Estimates, from a fitted model

ML-estimated energy gap [electronvolts]:
La0.75Eu2.25Os2O10 1.2
Sc6BiO12 3.3
TbI2Cl 3.8
Cs2SnBr3.96Cl2.04 3.4
Mg5Al3O9F 7.2
Cu1.9Ni0.1O 2.4
Zn2NCl0.1Br0.9 3.2
K2PbSO6 2.9
MoSe1.29Te0.71 1.3
Ni0.994Bi0.006O 3.8
triclinic BaIn2SiSe6 (space group No. 1) 2.4
SnTlPS4 2.3
TiAg8O6 1.6
Fe0.85Ni0.15Cl2 3.5
orthorhombic Ge0.96Ba0.04S (space group No. 62) 1.7
K3InAs2 1.0